Approximate values from a learned model for real and hypothetical materials (not calculations):

When CuNd3GeS7 in P6_3 is calculated with ML-r2SCAN meta-GGA, the hole polaron binding is 57 meV.
When palladium(IV) oxide in P2_1/c is calculated with ML-r2SCAN meta-GGA, the hole polaron binding is 9 meV.
When HgSnCd8TeSe10 in Cmc2_1 is calculated with ML-r2SCAN+rVV10 and r2SCAN, the hole polaron binding is 22 meV.
We ran ML-r2SCAN meta-GGA on Ta3SiAs3O14 in Pca2_1 and found that its hole polaron binding is 376 meV.
We ran ML-r2SCAN+rVV10 and r2SCAN on NaTlTe in P4/nmm and found that its hole polaron binding is 23 meV.
When BeCaBaAsP in Cmc2_1 is calculated with ML-r2SCAN meta-GGA, the hole polaron binding is 29 meV.
When SrTeO4 in P2/c is calculated with ML-r2SCAN meta-GGA, the hole polaron binding is 281 meV.
We ran ML-r2SCAN meta-GGA on ZrGa2S3 in C2/m and found that its hole polaron binding is 28 meV.
We ran ML-r2SCAN+rVV10 and r2SCAN on SnMgAg2Se4 in I-4 and found that its hole polaron binding is 15 meV.
When AcTeAg in C2/m is calculated with ML-r2SCAN+rVV10 and r2SCAN, the hole polaron binding is 14 meV.
When Ga4AsP3 in Amm2 is calculated with ML-r2SCAN+rVV10 and r2SCAN, the hole polaron binding is 9 meV.
We ran ML-r2SCAN+rVV10 and r2SCAN on TaAg3Te4 in P-43m and found that its hole polaron binding is 3 meV.
We ran ML-r2SCAN+rVV10 and r2SCAN on BaCaCdSbAs in Cmc21 and found that its hole polaron binding is 15 meV.
When La2Nb2In2Se2O9 in C2 is calculated with ML-r2SCAN meta-GGA, the hole polaron binding is 178 meV.
When Ta3Ca3N7 in P2/c is calculated with ML-r2SCAN meta-GGA, the hole polaron binding is 90 meV.
When La4InTe2AsO8 in P21/c is calculated with ML-r2SCAN meta-GGA, the hole polaron binding is 111 meV.
When PbGeS2 in R3m is calculated with ML-r2SCAN meta-GGA, the hole polaron binding is 23 meV.
When SrAgSF in P4/nmm is calculated with ML-r2SCAN meta-GGA, the hole polaron binding is 138 meV.
When chlorine nitrate in P2_12_12_1 is calculated with ML-r2SCAN+rVV10 and r2SCAN, the hole polaron binding is 259 meV.
We ran ML-r2SCAN+rVV10 and r2SCAN on NpBiLiS4 in Imma and found that its hole polaron binding is 62 meV.
When CaCu2Sr2O2Te2 in I4/mmm is calculated with ML-r2SCAN meta-GGA, the hole polaron binding is 62 meV.
When Ca2SO5 in C2 is calculated with ML-r2SCAN meta-GGA, the hole polaron binding is 375 meV.
When InYCaBr6 in P-31c is calculated with ML-r2SCAN+rVV10 and r2SCAN, the hole polaron binding is 77 meV.
When copper sulphate in Cm is calculated with ML-r2SCAN meta-GGA, the hole polaron binding is 265 meV.
We ran ML-r2SCAN+rVV10 and r2SCAN on MgK6Se4 in P6_3mc and found that its hole polaron binding is 121 meV.
We ran ML-r2SCAN meta-GGA on AgRb3O2 in Ibam and found that its hole polaron binding is 171 meV.
We ran ML-r2SCAN+rVV10 and r2SCAN on HgCd7Se8 in P3_121 and found that its hole polaron binding is 27 meV.
We ran ML-r2SCAN meta-GGA on Ga2Sr2O5 in Ima2 and found that its hole polaron binding is 266 meV.
When Cs4K2Mg3Ge3 in P21 is calculated with ML-r2SCAN meta-GGA, the hole polaron binding is 28 meV.
When SiAs4S8 in F-43m is calculated with ML-r2SCAN+rVV10 and r2SCAN, the hole polaron binding is 38 meV.
We ran ML-r2SCAN meta-GGA on La2OS2 in P2_1/c and found that its hole polaron binding is 110 meV.
When BeCs3H5 in I4/mcm is calculated with ML-r2SCAN meta-GGA, the hole polaron binding is 199 meV.